These calculated values have been blurred a little, so none is exact

[approximate HSE06] β-Ga2O3, substitutional chlorine on the oxygen sublattice paired with iron at a gallium site: Fermi-level-dependent binding energy at the conduction band's bottom = 1.04 eV
[approximate HSE06] silicon, C_Si-O_i pair: energy gain upon C_Si(0) + O_i(0) → C_Si–O_i(0) = 0.32 eV
[approximate HSE06] monoclinic ZrO2, Sc_Zr substitution beside calcium substituting for zirconium (remark: the host may rearrange around Ca_Zr–Sc_Zr(0); the host may rearrange around Ca_Zr(0)): binding energy of the neutral pair = 0.97 eV
[approximate HSE06] zircon (ZrSiO4), H interstitial directly beside the O monovacancy (remark: the atom fills the vacancy): ε(+1/-1) − E_V = 5.5 eV
[approximate r2SCAN] hafnon, HfSiO4, Fe_int with charge +3, unpaired electrons: 5: long-range migration barrier (along [0 0 1]) = 0.12 eV
[approximate r2SCAN] bulk 2H-MoS2, N_int in charge state -1: migration barrier (within the (0 0 1) plane) = 2.34 eV
[approximate HSE06] wurtzite GaN, As substituting for N paired with a single N vacancy at nearest-neighbour distance: pair binding energy at total charge +1 = 0.37 eV
[approximate HSE06] bixbyite Y2O3, Al_Y-V_Y pair (remark: the host may rearrange around Al_Y–v_Y(0); the host may rearrange around Al_Y–v_Y(-1)): transition level above valence band (0/-1) = 2.27 eV
[approximate HSE06] hexagonal La2O3, nearest-neighbor pair of an O interstitial and a Si atom occupying a La site: binding energy (attraction positive) for Si_La(+1) + O_i(+1) → Si_La–O_i(+2) = 0.37 eV
[approximate HSE06] HfZrO4 (Pc), single Sr atom replacing Hf in the first coordination shell of F substituting for O, an ordered alloy: energy of the -1/-3 transition above the valence band top = 5.56 eV
[approximate HSE06] antiferrodistortive SrTiO3, first-neighbour pair formed by a vacant Sr site and the La_Sr substitutional defect (remark: sensitive to the host's soft mode; the perfect host can distort, which the reference lacks; La_Sr–v_Sr(+1) has rearranged away from the named sites; the host may rearrange around La_Sr–v_Sr(+1)): transition level above valence band (+1/-1) = 0.71 eV
[approximate HSE06] wurtzite AlN, Y at a site normally held by Al with one Sc atom in place of a host Al atom as its nearest neighbour: binding energy of the complex formed via Sc_Al(0) + Y_Al(+1) → Sc_Al–Y_Al(+1) = 0.47 eV
[approximate r2SCAN] TaC (Fm-3m), Pt migration by the vacancy mechanism, rock-salt, on Ta's site, paired with a vacancy of Ta (remark: The search reached its limit of time before it had tried every likely hop, so a lower path is likelier than usual; The lowest form has the vacancy as far from the guest as the definition allows, so they may repel, and be kept together only by the definition): migration barrier (in all three dimensions) = 4.24 eV
[approximate hybrid DFT (HSE06)] 4H-SiC, pair made of S at the C position and vanadium at the Si position: pairing energy for neutral defects (isolated defects minus complex) = 2.23 eV
[approximate HSE06] bulk hexagonal BN, Be_B-C_N complex: binding energy (positive if they attract) (between neutral defects) = 0.38 eV
[approximate HSE06] monoclinic HfO2 (P21/c), complex of C on the O site and a N atom occupying an O site (remark: the host may rearrange around C_O–N_O(+5); the host may rearrange around C_O(+6); C_O(+6) may not be converged; a level of C_O–N_O may be missing): fixed-charge binding energy for C_O(+6) + N_O(-1) → C_O–N_O(+5) = 3.57 eV
[approximate HSE06] α-BeO, V_Be-V_Be complex (remark: v_Be–v_Be(-4) may not be converged; v_Be–v_Be can rearrange into a lower defect): binding energy evaluated at the conduction band's bottom = -1.75 eV
[approximate HSE06] zinc-blende GaAs (F-43m), beryllium in place of one gallium atom next to gallium replacing an arsenic atom: defect-pair binding energy for Be_Ga(-1) + Ga_As(-1) → Be_Ga–Ga_As(-2) = -0.38 eV
[approximate HSE06] α-quartz SiO2 (P3221), Zr_Si-Li_i complex: binding energy (positive if they attract) (between neutral defects) = 1.19 eV
[approximate r2SCAN] GeO2 (P42/mnm), Nb_Ge with a neighbouring V_Ge with charge -3, rutile: migration enthalpy (along [0 0 1]) = 4.17 eV